Approximate values from a learned model for possibly hypothetical materials.

ML-r2SCAN meta-GGA gives rhombohedral Ir3ScSi7 [R-3c] an absorption of a small sphere in water (400 to 700 nm) of 6.4 μm²/μm³.
ML-r2SCAN meta-GGA gives triclinic Ga3Sc2Zn3 [P-1] an absorption of a small sphere in water (400 to 700 nm) of 13 μm²/μm³.
ML-r2SCAN meta-GGA predicts that tetragonal As4Ca2Cu3Zn [P-4m2] has an absorption of a small sphere in water (400 to 700 nm) of 12 μm²/μm³.
ML-r2SCAN meta-GGA predicts that tetragonal Al5Fe3NiPd5 [P4/mmm] has an absorption of a small sphere in water (400 to 700 nm) of 21 μm²/μm³.